Provenance: each value below was estimated by a machine-learned model emulating the named method, and none was calculated or measured. Some random noise has been added.

For an interface between ZrVSi and Ge(110) containing the Hf interstitial (remark: an idealized interface), the best-site segregation energy (interface minus semiconductor interior) at the surrogate r2SCAN level of theory is -3.7 eV.
Using surrogate HSE06, we find that the binding energy (separated minus paired, all defects neutral) for the nearest-neighbour configuration of the Ru interstitial and one Au atom in an interstitial position in GaSb is 0.89 eV.
The bulk-to-interface segregation energy for Se substituting for Si at the SiGe(001) face beneath a layer of CaBi2 (relaxed from COD 7226121) (remark: an idealized interface), according to surrogate r2SCAN, is -2.10 eV.
Q: What is the surrogate HSE06 defect-defect binding energy for Fe at a site normally held by Hf and the V_O defect on neighbouring sites in HfSiO4 (remark: all defects neutral)? A: 4.7 eV.
Within surrogate HSE06, the interstitial detachment energy (cost of moving the added interstitial far from the cluster, all species neutral) for the complex formed when the Pt_i defect joins the vacancy-dopant cluster AlV in Si comes to 4.7 eV.
Using surrogate HSE06, we find that the binding energy for monolayer WSe2 with the S adatom sitting right next to substitutional N on the Se site (remark: all defects neutral) is 1.0 eV.
Applied to the Si monovacancy next to Pd occupying one Si site in SiGe, surrogate HSE06 gives the neutral complex binding energy as 2.0 eV.
The surrogate r2SCAN number for the interface segregation energy (referenced to the dopant inside the semiconductor, negative if the best interface site attracts it) of one Na atom in an interstitial position at the plane of contact between PdBi2 (relaxed from COD 9012855) and SiGe(110) (remark: an idealized interface) is -1.39 eV.
The surrogate r2SCAN+rVV10 prediction for the relaxed work of adhesion of the W(110)/aluminium diboride-type ScB2(10-11) interface after the addition of Cr at 0.50 monolayer coverage (remark: this method has passed no lab check, and failed one on pairs that react) is 4.0 J/m2.
We consider a single Se atom replacing O next to one Ni atom in an interstitial position in rutile SnO2 (remark: all defects neutral), for which the surrogate HSE06 pairwise binding energy is 0.48 eV.
System: one In atom in place of a host Si atom at the interface between LuSi and SiGe(001) (remark: an idealized interface); functional: surrogate r2SCAN; segregation energy (minimum dopant energy over interface sites minus its energy within the semiconductor): about -1.2 eV.
